Values estimated by a neural network for real and hypothetical materials (not first-principles results).

formula  space group  functional  hole mass [m_e]
monoclinic BaSi$_{2}$Te$_{3}$Se$_{2}$  C2/m  ML-r2SCAN+rVV10  0.8